# Values estimated by a neural network for materials that may not exist

ML-r2SCAN meta-GGA predicts that crystalline MoScN₂ deposited on a-ZrO₂ (remark: a learned potential made the glass; this method failed a lab check) has a metal gate effective work function of 3.66 eV.
ML-r2SCAN meta-GGA predicts that CdIr deposited on a-ZrO₂ (remark: a learned potential made the glass; this method failed a lab check) has a metal gate effective work function of 3.97 eV.